Estimates, from a fitted model

Table. ML-estimated melting temperature [K].
erbium trihydride 1400
IN0.7S1.27 390
In9Rh2 750
Cl6Rb3Tb 1100
ScEuAl2Cl11 680
AsCu 850
In2V 1200
IrSO4 950
MnYb2 1000
EuRh 1400
In1.69Zn0.31O3 2000
PrTl3Cl6 760
As2Ba3I12 740
Sm26Ru8Pb9 (P4/mbm) 1300
O3Yb 1500
H4Nb4Rh 1400
F6K3La 1200